Estimated by a model fitted to DFT

At the surrogate r2SCAN level, migration of interstitial Si in HfO2 [Pca21] (polar orthorhombic, charge -2) shows a long-range migration barrier of 0.94 eV.